AuCu₂SiSeS₃ (P1) was studied in ML-r2SCAN+rVV10, where its shear modulus μ equals 23 GPa. The neutral titanium vacancy in TiBaAs₂O₈ (P-3m1) (Ti-rich) was studied in ML-r²SCAN, where its energy of formation equals 15.3 eV.